Surrogate-model predictions

With surrogate r²SCAN+rVV10, we obtain for orthorhombic perovskite BaTiO3(100) covered by Au(110) (remark: this method failed a lab check: work of separation) a work of separation of 1.05 J/m².
With surrogate r²SCAN+rVV10, we obtain for LaPt2(111) covered by LaH2(111) a work of separation of 1.78 J/m².
With surrogate r²SCAN+rVV10, we obtain for CuAl2(110) covered by VTc(110) a work of separation of 3.84 J/m².
With surrogate r²SCAN+rVV10, we obtain for FeRh(110) covered by Mo3Ge(100) a work of separation of 4 J/m².
With surrogate r²SCAN+rVV10, we obtain for C2/m TaSb2(10-1) on R-3m KLaTe2(10-14) (remark: this method failed a lab check: work of separation) a work of separation of 0.4 J/m².
Calculations on TlCl(110) covered by VTc(111) with surrogate r²SCAN+rVV10 (remark: this method failed a lab check: work of separation) yield a work of separation of 1.55 J/m².
Calculations on LaCu2(10-11) covered by ZrSi2(010) with surrogate r²SCAN+rVV10 yield a work of separation of 3.2 J/m².
Calculations on OsSb2(110) covered by ScB2(10-11) with surrogate r²SCAN+rVV10 (remark: this method failed a lab check: work of separation) yield a work of separation of 2.28 J/m².
Calculations on Al(111) on Si-ended W5Si3-type W5Si3(110) with surrogate r²SCAN+rVV10 (remark: this method has passed no lab check, and failed one on pairs that react) yield a work of separation of 2.13 J/m².
With surrogate r²SCAN+rVV10, we obtain for In(101) covered by Nb5Si3(101) a work of separation of 2.49 J/m².
Calculations on Fm-3m PtIn2(111) on Cmcm SrSn(010) with surrogate r²SCAN+rVV10 yield a work of separation of 1.02 J/m².
Calculations on Cu(100) covered by In(101) with surrogate r²SCAN+rVV10 yield a work of separation of 2.13 J/m².